Estimated by a model fitted to DFT

| crystal | functional | work of separation [J/m²] |
|---|---|---|
| Pm-3m MgAg (100)/Pnma ZrGe (010) junction | ML-predicted r²SCAN+rVV10 | 1.89 |
| P63/mmc MoS2(0001) on I-42d ZnSnAs2(110) | ML-predicted r²SCAN+rVV10 | 0.24 |